Surrogate-model predictions

β-Ga$_2$O$_3$ (space group C2/m, no. 12), As$_\text{O}$–S$_\text{O}$ complex / ML-HSE06 / E$_{bind}$ ((As$_\text{O}$–S$_\text{O}$)$^{•••••}$ formed from As$_\text{O}^{•••}$ + S$_\text{O}^{••}$, energy cost of separating the pair) -0.29 eV
A-La$_2$O$_3$, N$_\text{O}$–Cu$_\text{i}$ complex / ML-predicted HSE06 (remark: shallow levels aren't counted) / (2+/+) charge transition level above the VBM 1.92 eV
TiO2 (space group P42/mnm), Fe migration by the interstitial mechanism, rutile, charge +3 / ML-predicted r2SCAN / migration barrier 1.31 eV
diamond-cubic Ge (space group Fd$\bar{3}$m, no. 227), Sn$_\text{Ge}$–Te$_\text{Ge}$ complex / ML-estimated HSE06 / E$_{bind}$ ((Sn$_\text{Ge}$–Te$_\text{Ge}$)$^{••}$ formed from Sn$_\text{Ge}^{×}$ + Te$_\text{Ge}^{••}$, energy cost of separating the pair) 0.06 eV
zircon-type ZrSiO$_4$, interstitial Al diffusion, 1+ charge state / ML-estimated r2SCAN / migration barrier 1.3 eV
beta-SiC, Mo$_\text{C}$–O$_\text{C}$ complex / estimated HSE06 / E$_{bind}$ ((Mo$_\text{C}$–O$_\text{C}$)$^{••}$ formed from Mo$_\text{C}^{•}$ + O$_\text{C}^{•}$, energy cost of separating the pair) 0.79 eV
fluorite-type CaF$_2$, interstitial Cr diffusion, neutral charge state / estimated r2SCAN / migration barrier 1.15 eV
romarchite (SnO), Cd$_\text{Sn}$–N$_\text{O}$ complex / ML-predicted HSE06 / E$_{bind}$ (neutral pair from neutral constituents, energy cost of separating the pair) 0.34 eV
rutile SnO2 (space group P42/mnm), interstitial Mn next to interstitial Mn / ML-estimated HSE06 / E$_{bind}$ ((Mn$_\text{i}$–Mn$_\text{i}$)$^{×}$ formed from Mn$_\text{i}^{×}$ + Mn$_\text{i}^{×}$, energy cost of separating the pair) 1.1 eV
monoclinic HfZrO$_4$ (space group Pc, no. 7), Ge$_\text{Zr}$–Ti$_\text{Hf}$ complex, ordered mixed crystal / ML-estimated HSE06 / E$_{bind}$ ((Ge$_\text{Zr}$–Ti$_\text{Hf}$)$^{×}$ formed from Ge$_\text{Zr}^{×}$ + Ti$_\text{Hf}^{×}$, energy cost of separating the pair) 0.23 eV
2H-MoS2 (space group P63/mmc), Zn on Mo's site next to a vacancy of S / estimated HSE06 (remark: shallow levels aren't counted) / (-/2-) charge transition level above the VBM 0.96 eV
hexagonal BN, Br$_\text{N}$–C$_\text{N}$ complex / surrogate HSE06 / E$_{bind}$ (neutral pair from neutral constituents, energy cost of separating the pair) 2.25 eV